| compound | functional | remark | ΔVt [V] |
|---|---|---|---|
| amorphous SiO2/HfO2 stack with an oxide layer whose cations are 50% gallium and 50% lanthanum | ML-r²SCAN | a learned potential made the glass; this method failed a lab check; the HfO2 is largely crystalline | -0.357 |
| amorphous SiO2/HfO2 stack with an oxide layer whose cations are 75% yttrium and 25% boron | ML-r²SCAN | a learned potential made the glass; this method failed a lab check; the HfO2 is largely crystalline | -0.312 |
| amorphous SiO2/HfO2 with an oxide layer of 75% Nd and 25% Ti | ML-r²SCAN | a learned potential made the glass; this method failed a lab check; the HfO2 is largely crystalline | -0.431 |
| stack with Gd oxide between amorphous SiO2 and amorphous HfO2 | ML-r²SCAN | a learned potential made the glass; this method failed a lab check; the HfO2 is largely crystalline | -0.446 |
| amorphous SiO2/HfO2 with an oxide layer of Ga, at 10.9×10¹⁴ cations/cm² | ML-r²SCAN | a learned potential made the glass; this method failed a lab check; the HfO2 is largely crystalline | 0.134 |
| amorphous SiO2/HfO2 stack with an oxide layer whose cations are 75% holmium and 25% titanium | ML-r²SCAN | a learned potential made the glass; this method failed a lab check; the HfO2 is largely crystalline | -0.246 |
| amorphous SiO2/HfO2 stack with an oxide layer whose cations are 75% tantalum and 25% vanadium | ML-r²SCAN | a learned potential made the glass; this method failed a lab check; the HfO2 is largely crystalline | -0.285 |
| amorphous SiO2/HfO2 stack with an oxide layer whose cations are 75% tungsten and 25% actinium | ML-r²SCAN | a learned potential made the glass; this method failed a lab check; the HfO2 is largely crystalline | -0.352 |
| amorphous SiO2/HfO2 stack with an oxide layer whose cations are 75% lutetium and 25% beryllium | ML-r²SCAN | a learned potential made the glass; this method failed a lab check; the HfO2 is largely crystalline | -0.202 |
| amorphous SiO2/HfO2 stack with an oxide layer whose cations are 75% boron and 25% yttrium | ML-r²SCAN | a learned potential made the glass; this method failed a lab check; the HfO2 is largely crystalline | -0.229 |
| amorphous SiO2/HfO2 with an oxide layer of 75% In and 25% Gd | ML-r²SCAN | a learned potential made the glass; this method failed a lab check; the HfO2 is largely crystalline | -0.222 |
| amorphous SiO2/HfO2 with an oxide layer of 50% Ga and 50% Th | ML-r²SCAN | a learned potential made the glass; this method failed a lab check; the HfO2 is largely crystalline | -0.144 |
| amorphous SiO2/HfO2 stack with an oxide layer whose cations are 75% potassium and 25% magnesium | ML-r²SCAN | a learned potential made the glass; this method failed a lab check; the HfO2 is largely crystalline | -1.665 |
| amorphous SiO2/HfO2 with an oxide layer of In, at 10.9×10¹⁴ cations/cm² | ML-r²SCAN | a learned potential made the glass; this method failed a lab check; the HfO2 is largely crystalline | -0.168 |
| amorphous SiO2/HfO2 stack with an oxide layer whose cations are 75% cerium and 25% titanium | ML-r²SCAN | a learned potential made the glass; this method failed a lab check; the HfO2 is largely crystalline | -0.449 |
| amorphous SiO2/HfO2 stack with an oxide layer whose cations are 50% strontium and 50% holmium | ML-r²SCAN | a learned potential made the glass; this method failed a lab check; the HfO2 is largely crystalline | -0.799 |